PbTiGeO6 [P21/c] was studied in ML-r²SCAN+SOC, where its conduction spin splitting equals 0.0 meV.
Within ML-r²SCAN+SOC, KRbAgP (potassium rubidium silver phosphide) [P-1] is found to have a conduction spin splitting of 0.0 meV.
CaNi2(SO4)3 [P63/m] was studied in ML-r²SCAN+SOC, where its conduction spin splitting equals 0.0 meV.
Within ML-r²SCAN+SOC, C9H12N2O4 [P21] is found to have a conduction spin splitting of 0.0 meV.